Estimates for ideal, clean interfaces

ML-estimated r2SCAN+rVV10 predicts that Pm-3m HfIr3(100) on C2/m NbSb2(001) has an ideal work of separation (W<sub>sep</sub>) of 4.57 J m-2.
ML-estimated r2SCAN+rVV10 gives the rock salt-structured TaC(110)/Pd(001) interface (remark: this method has passed no lab check, and failed one on pairs that react) a separation work of 4.37 J m-2.
ML-estimated r2SCAN+rVV10 gives a tetragonal Mo<sub>2</sub>B(211)/face-centered cubic Al(100) stack an ideal work of separation (W<sub>sep</sub>) of 3.78 J m-2.
ML-estimated r2SCAN+rVV10 gives a cubic SrMg(100)/cubic CdSe(110) stack (remark: this method failed a lab check: work of separation) an ideal work of separation (W<sub>sep</sub>) of 2.01 J m-2.
ML-estimated r2SCAN+rVV10 gives Pmc21 ScAlN2(110) [wurtzite (10-10)] on I41/a CaWO4(112) an ideal work of separation (W<sub>sep</sub>) of 1.23 J m-2.
ML-estimated r2SCAN+rVV10 predicts that a hexagonal MnSb(10-10)/cubic InP(110) stack (remark: this method failed a lab check: work of separation) has an ideal work of separation (W<sub>sep</sub>) of 1.34 J m-2.
ML-estimated r2SCAN+rVV10 gives CuAu(101) on Sc-ended ScB2(11−21) (aluminium diboride structure) (remark: this method has passed no lab check, and failed one on pairs that react) a separation work of 2.38 J m-2.
ML-estimated r2SCAN+rVV10 predicts that Pm-3m KTaO3(110) on R-3m KErS2(10-14) has an ideal work of separation (W<sub>sep</sub>) of 0.75 J m-2.
ML-estimated r2SCAN+rVV10 predicts that the B-terminated CuAl2-structured W<sub>2</sub>B(001)/Pd(001) interface (remark: this method has passed no lab check, and failed one on pairs that react) has a separation work of 4.44 J m-2.
ML-estimated r2SCAN+rVV10 predicts that a tetragonal NbPd<sub>3</sub>(101)/monoclinic TaSe<sub>3</sub>(001) stack has an ideal work of separation (W<sub>sep</sub>) of 2.53 J m-2.
ML-estimated r2SCAN+rVV10 gives an orthorhombic Ag<sub>3</sub>PS<sub>4</sub>(100)/orthorhombic BaB<sub>2</sub>Se<sub>6</sub>(001) stack an ideal work of separation (W<sub>sep</sub>) of 0.35 J m-2.
ML-estimated r2SCAN+rVV10 gives the Ti-terminated 312 MAX-structured Ti<sub>3</sub>AlC<sub>2</sub>(0001)/Pd(111) interface (remark: this method has passed no lab check, and failed one on pairs that react) a separation work of 5.59 J m-2.
ML-estimated r2SCAN+rVV10 gives a rhombohedral Sb(0001)/tetragonal Fe<sub>2</sub>B(001) stack an ideal work of separation (W<sub>sep</sub>) of 1.95 J m-2.
ML-estimated r2SCAN+rVV10 predicts that the aluminium diboride-structured MgB<sub>2</sub>(10−11)/W(110) interface (remark: this method has passed no lab check, and failed one on pairs that react) has a separation work of 4.27 J m-2.
ML-estimated r2SCAN+rVV10 predicts that a cubic Mo<sub>3</sub>Si(100)/cubic PtAl(111) stack has an ideal work of separation (W<sub>sep</sub>) of 4.16 J m-2.
ML-estimated r2SCAN+rVV10 gives a L12 VRh<sub>3</sub>(100)/orthorhombic V<sub>6</sub>Si<sub>5</sub>(010) stack an ideal work of separation (W<sub>sep</sub>) of 4.92 J m-2.